# Machine-learning estimates for possibly hypothetical materials

## Bi2HgS4 (C2/m)
ML-r2SCAN results
electronic permittivity by r2SCAN: 9.8